These calculated values have been blurred a little, so none is exact

{"compound": "diamond (carbon)", "system": "Sn substitutional neighboring a N substitutional", "method": "approximate HSE06 hybrid DFT", "trap level Et − Ev (1+/0) [eV]": 3.31}
{"compound": "4H-silicon carbide", "space_group": "P63mc, #186", "system": "Si-site P neighboring Si-site Mg", "method": "approximate HSE06 hybrid DFT", "trap depth Ec − Et (0/1-) [eV]": 2.9}
{"compound": "silicon (Si)", "system": "H in an interstitial position neighboring a Pd substitutional", "method": "approximate HSE06 hybrid DFT", "trap level Et − Ev (1+/0) [eV]": 0.3}
{"compound": "β-gallium oxide", "system": "Cr diffusing interstitially, q=+3, unpaired electrons: 3", "method": "approximate r2SCAN meta-GGA", "remark": "In r2SCAN a form with the displaced host atom further from the guest, or the host further rearranged, lies up to 0.3 eV below the lowest compact form; By the program's test, r2SCAN's top is a crossing of two electronic states, and not a smooth saddle", "energy barrier for migration along [0 0 1] [eV]": 1.79}
{"compound": "wurtzite GaN", "space_group": "P63mc", "system": "C on N's site next to Mn on Ga's site", "method": "approximate HSE06 hybrid DFT", "trap level Et − Ev (1+/0) [eV]": 1.6}
{"compound": "theta-alumina", "system": "Al vacancy neighboring O-site F", "method": "approximate HSE06 hybrid DFT", "association energy for F_{O}¹⁺ + V_{Al}⁰ → (F_{O}–V_{Al})¹⁺ (> 0 is attractive) [eV]": -0.11}
{"compound": "baddeleyite-type hafnium oxide", "system": "O-site N neighboring O-site C", "method": "approximate HSE06 hybrid DFT", "remark": "a level of C_O–N_O may be missing", "trap level Et − Ev (2+/1+) [eV]": 3.36}
{"compound": "CaF2", "space_group": "Fm-3m", "system": "K migration by the interstitial mechanism, fluorite-type, charge +1", "method": "approximate HSE06 hybrid DFT", "energy barrier for three-dimensional migration [eV]": 2.73}
{"compound": "ordered Hf0.5Zr0.5O2", "space_group": "Pc, #7", "system": "Zr-site Y neighboring Hf-site Sc, compositionally ordered alloy", "method": "approximate HSE06 hybrid DFT", "remark": "the host may rearrange around Sc_Hf–Y_Zr(+2); the host may rearrange around Sc_Hf(+1); the host may rearrange around Y_Zr(+1)", "association energy for Sc_{Hf}¹⁺ + Y_{Zr}¹⁺ → (Sc_{Hf}–Y_{Zr})²⁺ (> 0 is attractive) [eV]": 0.85}
{"compound": "aluminum nitride (AlN)", "system": "Al vacancy neighboring Al-site Be", "method": "approximate HSE06 hybrid DFT", "remark": "Be_Al–v_Al can rearrange into a lower defect; v_Al can rearrange into a lower defect", "association energy for neutral pair from neutral constituents (> 0 is attractive) [eV]": 0.19}
{"compound": "bixbyite In2O3", "space_group": "Ia-3", "system": "Sn on In's site next to Zn on In's site", "method": "approximate HSE06 hybrid DFT", "association energy for EF at midgap (> 0 is attractive) [eV]": 0.54}
{"compound": "wurtzite beryllium oxide", "system": "diffusion of the Ga_{Be}-V_{Be} complex, q=-1", "method": "approximate r2SCAN meta-GGA", "energy barrier for migration within the (0 0 1) plane [eV]": 2.43}
{"compound": "2H-molybdenum disulfide", "space_group": "P63/mmc, #194", "system": "S vacancy neighboring S-site C", "method": "approximate HSE06 hybrid DFT", "association energy for neutral pair from neutral constituents (> 0 is attractive) [eV]": 1.57}
{"compound": "α-quartz SiO2", "space_group": "P3221", "system": "Sn on Si's site next to interstitial F", "method": "approximate HSE06 hybrid DFT", "remark": "Sn_Si–F_i can rearrange into a lower defect", "trap level Et − Ev (0/1-) [eV]": 1.83}
{"compound": "gallium arsenide (GaAs)", "system": "As vacancy neighboring As-site O", "method": "approximate HSE06 hybrid DFT", "remark": "O_As–v_As(-2) can rearrange into a lower defect; the host may rearrange around O_As–v_As(-2); O_As–v_As can rearrange into a lower defect; the host may rearrange around O_As(-1); v_As can rearrange into a lower defect", "association energy for O_{As}¹⁻ + V_{As}¹⁻ → (O_{As}–V_{As})²⁻ (> 0 is attractive) [eV]": 1.12}
{"compound": "sinoite (disilicon dinitride oxide)", "system": "O vacancy neighboring Si-site Al", "method": "approximate HSE06 hybrid DFT", "association energy for Al_{Si}¹⁻ + V_{O}⁰ → (Al_{Si}–V_{O})¹⁻ (> 0 is attractive) [eV]": 0.18}